{"compound": "Ag host with Mg solute at T = 800 K", "method": "ML-DFT-r2SCAN", "free energy change per solute atom on segregation from the bulk to grain boundaries [eV]": -0.1}
{"compound": "C10H8Cl2Cu2N2", "space_group": "P21/c", "method": "ML-r2SCAN+rVV10", "E_form [eV atom⁻¹]": -0.1}
{"compound": "LaSiP3", "space_group": "P21/c, monoclinic", "system": "S_P defect", "method": "ML-DFT-HSE06", "remark": "further charges may be stable", "(+/0) thermodynamic transition level above the valence band edge [eV]": 1.3}
{"compound": "AgTa2O6", "space_group": "P63/mmc, hexagonal", "method": "ML-DFT-r2SCAN", "shear modulus [GPa]": 51}
{"compound": "BeSnAs2", "space_group": "I-42d, tetragonal", "system": "As_Sn defect", "method": "ML-r2SCAN with HSE06 band edges", "remark": "further charges may be stable", "(+/0) thermodynamic transition level above the valence band edge [eV]": 0.6}
{"compound": "Li4GaSi7ON11", "space_group": "Cmcm, orthorhombic", "method": "ML-DFT-r2SCAN", "K_0 [GPa]": 178}
{"compound": "amorphous 57.3HfO2–24.2B2O3–15.3GeO2–3.2Al2O3 (mol%)", "method": "ML-r2SCAN+rVV10", "remark": "a learned potential made the glass", "mass density (ρ) [g/cm3]": 6.0}
{"compound": "Ce4MnZn2CuO12", "space_group": "R3, rhombohedral", "method": "ML-r2SCAN+U", "conduction-band effective mass [m_e]": 17}
{"compound": "amorphous In56Mg20Te19S5 oxide", "method": "ML-r2SCAN+rVV10", "remark": "a learned potential made the glass", "Young's modulus E [GPa]": 89}
{"compound": "CdGe4O9", "space_group": "C2/m, monoclinic", "method": "ML-DFT-HSE06", "clamped-ion dielectric permittivity ε(∞)": 3.5}
{"compound": "Tl2Pt3SnSe6", "space_group": "P41212, tetragonal", "method": "ML-DFT-r2SCAN", "ε_s": 23}
{"compound": "Ce2CuB3Mo3Pt2", "space_group": "P4/mmm, tetragonal", "method": "ML-DFT-r2SCAN", "resistivity ρ at 300 K [μΩ-cm]": 54}
{"compound": "Mg3NiO4", "space_group": "R-3m, rhombohedral", "system": "(01-18) surface", "method": "ML-DFT-r2SCAN", "ionization energy [eV]": 4.6}
{"compound": "CoIn2", "space_group": "C2/c, monoclinic", "method": "ML-DFT-r2SCAN", "predicted E_g [eV]": 0.0}
{"compound": "Ge0.9375Sn0.0625/Si0.34375Sn0.65625 on Si0.75Ge0.25(110)", "method": "ML-HSE06 + SOC", "remark": "this method failed a lab check", "E_v(first layer) - E_v(second layer) [eV]": -0.1}
{"compound": "a-Ge13Si5As10Te65Se7", "method": "ML-DFT-HSE06", "remark": "a learned potential made the glass", "predicted band gap E_g excluding band-tail states [eV]": 1.4}
{"compound": "Cr3Co2HgF16", "space_group": "Pna21, orthorhombic", "method": "ML-r2SCAN+U and HSE06", "clamped-ion dielectric permittivity ε(∞)": 2.6}
{"compound": "amorphous H53Ir47 at 1.650 g/cm³", "method": "ML-r2SCAN+rVV10", "remark": "a learned potential made the glass", "Young's modulus E [GPa]": 94}
{"compound": "Ba16BeZn7P16", "space_group": "P1", "method": "ML-DFT-r2SCAN", "shear modulus [GPa]": 23}
{"compound": "Tb4NTe4", "space_group": "C2/m", "method": "ML-r2SCAN+rVV10", "bare plasma frequency ω_pl [eV]": 2.0}
{"compound": "Pnma PtGe(001) on Fm-3m GeTe(100)", "method": "ML-r2SCAN+rVV10 with HSE06 band edges", "remark": "this method failed a lab check", "Schottky barrier height for electrons [eV]": 0.4}
{"compound": "Ba3Ga3Ge2TaO14", "space_group": "P321, trigonal", "system": "(10-10) surface", "method": "ML-DFT-r2SCAN", "ionization energy [eV]": 5.7}
{"compound": "1L-PbI2 contacted by NbN (100)", "method": "ML-r2SCAN+rVV10", "ideal work of separation (unrelaxed) [J/m²]": 1.0}
{"compound": "BaCdAsF", "space_group": "P4/nmm, tetragonal", "system": "(100) surface, from the bulk band edges", "method": "ML-r2SCAN+rVV10", "ionization energy [eV]": 3.6}